Approximate values from a learned model for known or invented materials (not simulated directly):

crystal & space group & case & theory & 90% thermal conductivity accumulation frequency [cm⁻¹] \\
\hline
AgInSiSe4 & I-4 & at 300 K & ML-r2SCAN+rVV10 & 54.2 \\